Predictions of a model fitted to DFT (not simulated directly).

formula, symmetry, method, magnetization M [μB/atom]
Cs2 Cu1 O4 Ti1, P-1, ML-r2SCAN+U, 0.000
Cu2 W1 Y2, P4/mbm, ML-MS2, 0.001